Machine-learning estimates, not calculations

surrogate r²SCAN run on zircon-type ZrSiO4 in I4_1/amd, V_O-mediated N_O diffusion, neutral charge state finished: migration barrier = 3.15 eV
ML-predicted r²SCAN run on wurtzite beryllium monoxide in P6_3mc, interstitial Mo diffusion, neutral charge state finished: migration barrier = 1.79 eV